Compound; Space group; System; Theory; Remark; Result
Cu2GaAlTe4; I-4; Te vacancy, in the growth that favours it most; ML-r2SCAN+rVV10 with HSE06 band edges; further charges may be stable; ΔH_f (E_F = E_VBM + E_g/2) 2.51 eV
P63/mmc Be(0001) on R-3c RhF3(01-12); -; -; ML-r2SCAN+rVV10 with HSE06 band edges; this method failed a lab check; Schottky barrier Φ_n 1.52 eV
InEr4S2; #63; -; ML-r2SCAN meta-GGA; -; electron-phonon resistivity at 300 K 81 μΩ-cm
BaO2; #139; Ag substitutional on Ba; an ML model of the study of a defect (r2SCAN, against HSE06's band edges); further charges may be stable; defect formation energy (DFE) with E_F at the center of the band gap, under defect-favoring growth conditions 1.98 eV
AlSiS3; #62; Al_Si–Si_Al double antisite, charge: 0; ML-r2SCAN meta-GGA; -; defect formation energy E_form of a closely spaced antisite pair 1.08 eV
Al3RhHf2 (101) surface; #11; -; ML-r2SCAN meta-GGA; -; E_surf 1.85 J/m^2
PtAg2F6; #116; -; ML-r2SCAN meta-GGA; -; bulk modulus B_0 45.1 GPa
SCl2 (001) surface; #19; -; ML-r2SCAN+D4; -; valence band maximum below the vacuum level 6.53 eV
interface of β-Ga2O3 with β-Ga0.75Al1.25O3 on β-AlGaO3(−201); -; -; an ML model of a dielectric-dependent hybrid+SOC; this method failed a lab check; VBO (β-Ga2O3 relative to β-Al1.25Ga0.75O3) 0.33 eV
CuLa2SbTe6 (001) surface; #91; -; ML-r2SCAN meta-GGA; -; E_surf 0.25 J/m^2
Rh5Cr2Ge (201) surface; #55; -; ML-r2SCAN meta-GGA; -; E_surf 2.04 J/m^2
V5Si; P4/mmm; -; ML-r2SCAN meta-GGA; -; free-carrier plasma frequency 3.62 eV
Sc3Zr on amorphous HfO2 with 2 O/nm² between them; -; -; ML-r2SCAN meta-GGA; a learned potential made the glass; work of separation with slabs frozen at the interface geometry 4.23 J/m^2
Bi2Sr19Te8Se8; #2; -; ML-r2SCAN+rVV10; -; hole eff. mass 0.81 m_e
AlZnCd2Si2As5S; #1; -; ML-HSEsol; -; optical permittivity ε_opt 8.9
interface of β-Al0.25In0.5Ga1.25O3 with β-Ga1.75Al0.25O3 on β-AlIn0.5Ga0.5O3(010); -; -; an ML model of a dielectric-dependent hybrid+SOC; this method failed a lab check; VBO (β-Al0.25In0.5Ga1.25O3 relative to β-Al0.25Ga1.75O3) 0.07 eV
Ca4SrS5; #12; -; ML-HSE06+D3; -; predicted electronic band gap 3.41 eV
ZrPt9Al2; P4/mmm; -; ML-r2SCAN meta-GGA; -; free-carrier plasma frequency 3.52 eV
C22H20N2O3; #1; -; an ML model of an optimally tuned hybrid with spin-orbit coupling; -; predicted electronic band gap 4.90 eV
LuSBr homobilayer; -; -; ML-r2SCAN+rVV10; this method failed a lab check; W_sep 0.220 J/m^2
amorphous (HfO2)0.36(SiO2)0.32(ZrO2)0.32; -; -; ML-r2SCAN with HSE06's shift; "a learned potential made the glass; this method failed a lab check"; predicted optical gap E_opt from Tauc extrapolation 5.50 eV
CdZnSi2P4; I-4; Li on Cd's site, in the growth that favours it most; ML-r2SCAN with HSE06 band edges; further charges may be stable; ΔH_f (E_F = E_VBM + E_g/2) 0.25 eV
CaCu5-type ThIr5(10-10)/trigonal Si3N4(10-10) interface; -; -; ML-r2SCAN+rVV10; this method failed a lab check; ideal work of separation 3.32 J/m^2
CrCs2O4; #164; -; ML-HSE06 hybrid DFT; -; optical permittivity ε_opt 2.68